Surrogate-model predictions for known or invented materials (not first-principles results).

Calculations on ScMgAuSn in Pmmm with ML-DFT-r2SCAN yield a modulus of rigidity (G) of 36 GPa. Calculations on YNaRu2O6 in P2_1/c with ML-DFT-r2SCAN yield a ΔH_f of -1.9 eV atom⁻¹. Calculations on CoZr2C2 in I4/mmm with ML-DFT-HSE06 yield a predicted VBM–CBM gap of 0.0 eV. With ML-DFT-HSE06, we obtain for LiHf2Al4InS12 in R3m a predicted VBM–CBM gap of 2.0 eV. Calculations on La8Yb6GaBi2As8 in P-43m with ML-r2SCAN+rVV10 yield a plasma frequency ω_p of 1.0 eV. Calculations on LaRu2 on N-terminated diamond(001) with ML-r2SCAN with HSE06 band edges (remark: this method failed a lab check) yield an electron barrier height of 3.4 eV. With ML-DFT-r2SCAN, we obtain for a dilute Ti solute in Hf in P6_3/mmc a solution energy referenced to the solute's elemental chemical potential of 0.2 eV. With ML-DFT-r2SCAN, we obtain for Pb3CdF8 in C2/m a static dielectric constant ε_0 of 28.